Approximate values from a learned model for known or invented materials (not first-principles results).

Calculations on C4H8Cl2GeTe2 (P1) with ML-r2SCAN and r2SCAN+rVV10 yield an electronic dielectric constant of 4.4.

With ML-r2SCAN with HSE06 band edges, we obtain for PdBi<sub>2</sub> deposited on Si(110), with C segregated at the interface (remark: this method failed a lab check) an n-type barrier height of 0.6 eV.

With ML-r²SCAN, we obtain for TcCo2Mn9 (P4/mmm) a plasma frequency of 3.0 eV.

With ML-r²SCAN, we obtain for CaV2O6 (Pnma) a bulk elastic modulus of 91 GPa.

With ML-HSE06, we obtain for Cd on Ag's site in GdAg2O4 (C2/c) (remark: further charges may be stable) a (1+/0) level relative to the valence band maximum of 0.5 eV.

Calculations on Ti<sub>7</sub>Al<sub>3</sub>Ag<sub>6</sub>AuS<sub>20</sub> (Pnma, orthorhombic) with ML-HSE06 with spin-orbit coupling where it matters, averaged at 300 K, over all directions yield a direction-averaged hole mass from HSE06 of 2.4 m0.

Calculations on Y<sub>4</sub>Nb<sub>2</sub>Sb<sub>3</sub>Mo<sub>2</sub>C<sub>3</sub> (P2<sub>1</sub>/m, monoclinic) with ML-r²SCAN yield a bulk elastic modulus of 114 GPa.

With ML-r²SCAN, we obtain for amorphous Al48Si31Mg15Ti6 oxide (remark: a learned potential made the glass) a formation energy of -3.0 eV/atom.

With ML-r2SCAN+rVV10, we obtain for amorphous Si68Ba32 oxynitride with 18% N (remark: a learned potential made the glass) an elastic modulus of 67 GPa.

Calculations on antisite strontium on the calcium sublattice in Sr<sub>2</sub>CaTeO<sub>6</sub> (Fm-3m, cubic) with ML-r2SCAN with HSE06 band edges (remark: further charges may be stable) yield a (1+/0) level relative to the valence band maximum of 0.8 eV.

Calculations on In<sub>7</sub>PS<sub>6</sub> (P2<sub>1</sub>3, cubic) with ML-r²SCAN yield a hole effective mass of 3 m0.

Calculations on CdGa<sub>2</sub>Te<sub>4</sub> (I-4, tetragonal) with ML-GW (G₀W₀@r2SCAN) yield an estimated band-gap energy of 2.2 eV.